Surrogate-model predictions

At the surrogate r²SCAN+rVV10 level, Pd<sub>13</sub>Te<sub>3</sub>(111) deposited on Mg<sub>3</sub>Sb<sub>2</sub>(0001) (remark: this method failed a lab check: work of separation) shows an interface separation energy of 2.6 J m⁻².
At the surrogate r²SCAN+rVV10 level, Cr<sub>5</sub>B<sub>3</sub>(112) deposited on BiTi<sub>8</sub>O<sub>7</sub>(010) shows an interface separation energy of 3 J m⁻².
At the surrogate r²SCAN+rVV10 level, NiAl(110) on a MoSi<sub>2</sub>(110) substrate (remark: this method has passed no lab check, and failed one on pairs that react) shows a work of interfacial separation per unit area of 3.4 J m⁻².
According to surrogate r²SCAN+rVV10, FePt(001) deposited on Zn<sub>2</sub>SnO<sub>4</sub>(101) [spinel (111)] (remark: this method failed a lab check: work of separation) has an interface separation energy of 1.9 J m⁻².
At the surrogate r²SCAN+rVV10 level, CsPbCl<sub>3</sub>(100) deposited on GaP(110) shows an interface separation energy of 0.5 J m⁻².
According to surrogate r²SCAN+rVV10, TaNi<sub>3</sub>(100) deposited on Ru(10-10) has an interface separation energy of 5.6 J m⁻².
At the surrogate r²SCAN+rVV10 level, LuMg(100) deposited on MgSiAs<sub>2</sub>(101) (remark: this method failed a lab check: work of separation) shows an interface separation energy of 2.8 J m⁻².
At the surrogate r²SCAN+rVV10 level, Mo(110) deposited on TiO<sub>2</sub>(112) [I4<sub>1</sub>/amd] (remark: this method failed a lab check: work of separation) shows an interface separation energy of 1.9 J m⁻².
At the surrogate r²SCAN+rVV10 level, NaBr(110) deposited on KSmS<sub>2</sub>(10-14) shows an interface separation energy of 0.4 J m⁻².
According to surrogate r²SCAN+rVV10, AgCuS(010) deposited on SrHCl(001) has an interface separation energy of 0.4 J m⁻².
At the surrogate r²SCAN+rVV10 level, Re(0001) on a Si-terminated RuSi(111) substrate (remark: this method has passed no lab check, and failed one on pairs that react) shows a work of interfacial separation per unit area of 4.3 J m⁻².
At the surrogate r²SCAN+rVV10 level, Pnma Ca3SiO(100) on P-3m1 Er2O2Se(0001) shows an interface separation energy of 0.9 J m⁻².
According to surrogate r²SCAN+rVV10, InI(010) deposited on RbAlF<sub>4</sub>(100) has an interface separation energy of 0.2 J m⁻².
At the surrogate r²SCAN+rVV10 level, R-3m NaErS2(0001) on P-3m1 TiS2(0001) shows an interface separation energy of 0.4 J m⁻².
At the surrogate r²SCAN+rVV10 level, Rh(100) deposited on InSb(110) (remark: this method failed a lab check: work of separation) shows an interface separation energy of 2.8 J m⁻².
At the surrogate r²SCAN+rVV10 level, CoGa(111) deposited on LaBi(100) shows an interface separation energy of 2.2 J m⁻².